Output of a DFT surrogate for materials that may not exist (not first-principles results):

ML-r²SCAN predicts that DyFe₆SiSn₅ (space group P-6m2) has an E_f of -0.11 eV/atom.

ML-r²SCAN gives the RbTbTe₄(112) surface (space group P4/nbm) a surface energy of 0.36 J/m2.

ML-r²SCAN predicts that Mg₂Ag₈Zn (space group Imm2) has a shear modulus of 24.3 GPa.

ML-r²SCAN predicts that Ba₃ThZr₂V₆O₂₄ (space group P1) (at 300 K) has a κ_lat without phonon-isotope scattering of 1.06 W m-1 K-1.

ML-r²SCAN gives the ZrRe₂CuB₃(010) surface (space group Cmcm) an E_vac − E_F of 4.56 eV.

ML-r²SCAN+rVV10 predicts that ZnCd₂Se₃ (space group P4₁2₁2) (at 300 K) has a κ_lat without phonon-isotope scattering of 3.7 W m-1 K-1.

ML-r²SCAN predicts that MnCuGe (space group F-43m) has an estimated band gap of 0.00 eV.

ML-r²SCAN+rVV10 predicts that K4Tc2OCl10 (space group I4/mmm) has an average electron effective mass of 16.1 m_e.

ML-HSE06+SOC predicts that an Al₀.₆₂₅Ga₀.₃₇₅As₀.₆₂₅P₀.₃₇₅/In₀.₆₈₇₅Al₀.₃₁₂₅As heterostructure, pseudomorphic on In₀.₆₂₅Al₀.₃₇₅As(001) (remark: this method failed a lab check) has a band offset VBM(Al₀.₆₂₅Ga₀.₃₇₅As₀.₆₂₅P₀.₃₇₅) − VBM(In₀.₆₈₇₅Al₀.₃₁₂₅As) of -0.04 eV.

an ML model of a dielectric-dependent hybrid+SOC gives a NaTa₀.₂₅Nb₀.₇₅O₃/SrTiO₃ heterostructure, pseudomorphic on SrSnO₃(001) (remark: this method failed a lab check) a band offset VBM(NaTa₀.₂₅Nb₀.₇₅O₃) − VBM(SrTiO₃) of -0.16 eV.

ML-r²SCAN with HSE06's shift gives amorphous N50Ta29Nb21 oxide (remark: a learned potential made the glass; this method failed a lab check) an estimated band gap energy by the Tauc method of 4.01 eV.

ML-HSE06 on a learned potential's paths gives migration of the S vacancy in Zn₃MgS₄ (space group I-42m) (ion charge: -2, path: the easiest) a diffusion barrier of 1.47 eV.

ML-r²SCAN+rVV10 with HSE06 band edges gives O on Sb's site in CsK2Sb (space group Fm-3m) (in the growth that favours it most) (remark: further charges may be stable) a defect formation enthalpy with the Fermi energy at midgap of 1.77 eV.

ML-r²SCAN on a learned potential's paths predicts that Pd interstitial migration in PdSn (space group P6₃/mmc) (path: the easiest) has a diffusion barrier of 0.73 eV.

ML-r²SCAN+rVV10 with HSE06 band edges predicts that single-layer PtTe₂ supported on In(101) (remark: this method failed a lab check) has an n-type barrier height of 0.60 eV.

ML-r²SCAN+rVV10 with HSE06 band edges predicts that an Al-for-Gd substitution in CsGdHgS₃ (space group Pmna) (in the growth that favours it most) (remark: further charges may be stable) has a defect formation enthalpy with the Fermi energy at midgap of 0.99 eV.